orthorhombic MgAl₂O₄ (magnesium aluminum oxide) (Pnma), magnesium vacancy diffusion, ion charge: 2, path: the easiest
functional: ML-r2SCAN on a learned potential's paths
migration barrier: 0.99 eV